ML-r2SCAN+rVV10 gives Pd₃Pt₄Sr₂ in No. 139 a rms Fermi velocity of 3.76 ×10⁵ m/s.

ML-r²SCAN predicts that BeGe₃Li in No. 2 has a rms Fermi velocity of 7.02 ×10⁵ m/s.

ML-r²SCAN predicts that YPt3Ga in Cmcm has a rms Fermi velocity of 5.53 ×10⁵ m/s.

ML-r²SCAN predicts that Ag₂HSn in No. 187 has a rms Fermi velocity of 11.0 ×10⁵ m/s.

ML-r²SCAN predicts that In₅LaNiZn in No. 44 has a rms Fermi velocity of 6.43 ×10⁵ m/s.

ML-r²SCAN predicts that Sc₄Se₂Ti in No. 65 has a rms Fermi velocity of 2.32 ×10⁵ m/s.

ML-r²SCAN predicts that Pd5PtZn6 in Immm has a rms Fermi velocity of 10.5 ×10⁵ m/s.

ML-r²SCAN gives MgTi5Ga3 in Pm a rms Fermi velocity of 2.08 ×10⁵ m/s.

ML-r²SCAN gives BeSn₆V₆ in No. 191 a rms Fermi velocity of 2.86 ×10⁵ m/s.

ML-r²SCAN gives GaGeRh in No. 216 a rms Fermi velocity of 8.8 ×10⁵ m/s.

ML-r²SCAN gives C₂Hf₄SnZn in No. 187 a rms Fermi velocity of 5.53 ×10⁵ m/s.

ML-r²SCAN gives Zr2AuAl in P4/mmm a rms Fermi velocity of 4.58 ×10⁵ m/s.